Calculated results with some random noise added

| Compound | Space group | Case | Method | Remark | Result |
|---|---|---|---|---|---|
| wurtzite AlN | P63mc | Li substitutional on Al paired with an O substitutional on N | approximate hybrid DFT (HSE06) | - | charge-state transition level (0/−) referenced to the VBM 1.5 eV |
| baddeleyite-type HfO2 | - | interstitial H atom paired with an interstitial N atom | approximate hybrid DFT (HSE06) | H_i–N_i can rearrange into a lower defect | charge-state transition level (2+/0) referenced to the VBM 1.75 eV |